Surrogate-model predictions

Q: What does ML-estimated r²SCAN give for interstitial Ti diffusion in zinc blende ZnS (1+ charge state)?
A: The migration barrier is 1.33 eV.